# Estimates from a network trained on simulations

Cu3TaTe4 (Pca21, orthorhombic), (301) facet; ML-r2SCAN+rVV10; surface energy γ: 0.47 J/m2